Rough figures, taken from calculations and perturbed at random

- wurtzite AlN [P63mc], O on N's site next to Zr on Al's site: approximate DFT-HSE06 Eb (neutral defects, positive if bound) 1.31 eV
- HfZrO4 [Pc], Sr on Hf's site next to a vacancy of O, an ordered alloy: approximate DFT-HSE06 Eb ((Sr(Hf)–V(O))[−4] formed from Sr(Hf)[−2] + V(O)[−2], positive if bound) -0.31 eV